A fitted model's guesses:

| Compound | Space group | Functional | Real part of the refractive index |
|---|---|---|---|
| SnGe2O4 | P42/mbc | ML-r2SCAN | 2.17 |
| ordered Li<sub>2</sub>Hf<sub>0.5</sub>Ti<sub>0.5</sub>O<sub>3</sub> | C2, no. 5 | ML-r2SCAN and HSE06 | 1.94 |
| ZnCuS<sub>2</sub>O<sub>6</sub> | P1, no. 1 | ML-r2SCAN and HSE06 | 1.77 |
| ErBS3 | C2 | ML-r2SCAN0, of the electrons alone, at long wavelengths | 2.26 |
| BiAlSeO<sub>6</sub> | Cc, no. 9 | ML-r2SCAN | 2.14 |
| Sr2NbO4 | Pbam | ML-r2SCAN and HSE06 | 2.01 |
| RaCd<sub>3</sub>Ti<sub>4</sub>O<sub>12</sub> | P6<sub>3</sub>/m, no. 176 | ML-r2SCANh, of the electrons alone, at long wavelengths | 2.23 |
| TlLiBeH<sub>4</sub> | P6<sub>3</sub>, no. 173 | ML-HSE06 | 1.99 |
| PrAgOTe | P4/nmm, no. 129 | ML-r2SCAN | 2.76 |
| Ti<sub>3</sub>PtO<sub>8</sub> | P2, no. 3 | ML-r2SCANh, of the electrons alone, at long wavelengths | 2.61 |
| CaAs<sub>2</sub>O<sub>6</sub> | P-31m, no. 162 | ML-r2SCAN | 1.83 |
| Zn<sub>2</sub>ScO(PO<sub>4</sub>)<sub>2</sub> | I4cm, no. 108 | ML-r2SCAN+U and HSE06 | 1.621 |